Estimates for ideal, clean interfaces

{"compound": "R-3c AlF3(10-11) on I4/mmm Sr4As2O(101)", "method": "estimated r2SCAN+rVV10", "W_sep [J/m^2]": 1.4}
{"compound": "WC(101̄0) deposited on ZrGe(110)", "method": "estimated r2SCAN+rVV10", "W_sep [J/m^2]": 2.9}
{"compound": "V₂GaC(0001) deposited on TaN(101̄1) (P6̄m2)", "method": "estimated r2SCAN+rVV10", "W_sep [J/m^2]": 4.5}
{"compound": "BeS(110) deposited on Se(101̄0)", "method": "estimated r2SCAN+rVV10", "W_sep [J/m^2]": 0.3}